Within ML-r2SCAN, orthorhombic Ba<sub>2</sub>Ta<sub>2</sub>O<sub>7</sub> (Imma) is found to have a highest longitudinal phonon frequency at gamma of 850 cm-1. Within ML-r2SCAN, monoclinic BaMn(SO<sub>4</sub>)<sub>2</sub> (C2/m) is found to have a highest longitudinal phonon frequency at gamma of 1254 cm-1.